The numbers that follow are not calculations or measurements: all are machine-learned estimates of what the specified method would give. Some random noise has been added.

System: the first-neighbour pair formed by Zn at an interstitial site and a substitutional Li atom in Ge (Fd-3m); functional: surrogate HSE06; neutral-pair binding energy: 2.5 eV.
At the surrogate HSE06 level, the binding energy (drop in energy from two distant neutral defects to one neutral pair) for germanium with an interstitial W atom sitting right next to O at an interstitial site is about 0.6 eV.
Note on the nearest-neighbour pair of a single vacancy and Nb on a host lattice site in germanium: pair dissociation energy (energy needed to split the neutral pair into isolated neutral defects) with surrogate HSE06 is about 2.8 eV.
The value we adopt for the surrogate HSE06 pair binding energy of one S atom in place of a host Ge atom as a nearest neighbour of Ca on the Si sublattice in SiGe, ordered as zinc blende (the real alloy is random) (remark: all defects neutral) is 3.2 eV.
The incremental interstitial binding energy obtained with surrogate HSE06 for interstitial Hf held at a vacancy decorated with two C on adjacent substitutional sites in Ge (remark: all defects neutral) is about 5.9 eV.
For reference, the surrogate HSE06 pair binding energy (energy of the isolated neutral defects minus that of the neutral pair) for substitutional Sc on the Si site and vanadium at a site normally held by Si side by side in silicon is 3.4 eV.
Checked the surrogate HSE06 pair binding energy (energy of the isolated neutral defects minus that of the neutral pair) for a complex of Ru on the Ge sublattice and Cd substituting for Si at nearest-neighbour separation in SiGe (F-43m) and got 0.4 eV.
Method: surrogate HSE06; property: pair stabilization energy (energy saved by combining two neutral defects into a neutral complex); structure: an interstitial Nb atom as a nearest neighbour of substitutional Ga on the Si site in Si (Fd-3m); value: 1.7 eV.
The short answer is that the surrogate HSE06 neutral-state binding energy for Ca at a site normally held by Ge with Au at an interstitial site as its nearest neighbour in Ge is about 2.8 eV.
Applied to P occupying one Ge site directly beside a single Re atom replacing Si in SiGe (F-43m), surrogate HSE06 gives the binding energy (separated minus paired, all defects neutral) as about 2.0 eV.
We report the surrogate HSE06 pair binding energy (neutral charge states, negative if unbound) for SiGe, ordered as zinc blende (the real alloy is random) with a single S atom replacing Si sitting right next to a single C atom replacing Ge as about 1.33 eV.
In this work, the binding energy (separated minus paired, all defects neutral) for La substituting for Ge immediately neighbouring a single Mo interstitial in germanium at the surrogate HSE06 level is about 1.8 eV.
The surrogate HSE06 functional places the cluster binding energy (isolated neutral vacancy and dopants minus the neutral cluster) for a vacant site bordered by one B and two Se in substitutional positions in Ge (Fd-3m) at about 4.3 eV.
The surrogate HSE06 value of the pairing energy (isolated neutral defects minus neutral pair, positive if bound) for interstitial Ti next to the Al_i defect in germanium is 1.0 eV.
Note on interstitial Zr bound to the vacancy-dopant cluster SV in Ge (Fd-3m): trap binding energy (last interstitial only, all species neutral, positive if trapped) with surrogate HSE06 is 3.6 eV.
Surrogate HSE06 pair binding energy (energy of the isolated neutral defects minus that of the neutral pair) for SiGe, ordered as zinc blende (the real alloy is random) containing a single Ta atom replacing Ge and N on the Si sublattice as nearest neighbours: 2.5 eV.
